La2Cu8Hg3P3Se7S9 [C2], Mo on Cu's site | ML-r2SCAN with HSE06 band edges (remark: further charges may be stable) | transition level below conduction band (+1/0) 0.41 eV
ordered Mg0.25Zn0.75Ti3Cu5Rh [P4/mmm, #123] | ML-r2SCAN | reflectance (633 nm) 53.0 %
PuSc2TiO7 [Fd-3m] | ML-r2SCAN | birefringence 0.023
KNbSiO5 [C2/c, #15] | ML-r2SCAN shifted to the HSE06 gap | birefringence at 589 nm 0.123
Sc2MnCrTe2O12 [Cmcm] | ML-r2SCAN+U+rVV10 | highest phonon frequency 816 cm-1
Na2HAt [P4/nmm] | ML-r2SCAN + spin-orbit coupling | valence spin splitting coefficient α 0.0000 eV Å
RbBiFe2Cl6 [R-3, #148] | ML-r2SCAN+rVV10 shifted to the HSE06 gap | refractive index at long wavelengths 1.84
Nb4In5Co [P4/mmm, #123] | ML-r2SCAN | resistivity times mean free path along worst axis 44.5 ×10⁻¹⁶ Ω m²
Mn2Ru3PdSn4 [P-4m2, #115] | ML-r2SCAN | resistivity times mean free path along worst axis 36.5 ×10⁻¹⁶ Ω m²
Ag4InSr4 [C2/m, #12] | ML-r2SCAN+rVV10 | interband ε2 (0.75 eV) 48.2
Ca2C [Pnma, #62] | ML-r2SCAN | zero point energy 46.9 meV/atom
Ba8Rh3F [R-3m, #166] | ML-r2SCAN+rVV10 | states at Fermi level 0.63 per eV per atom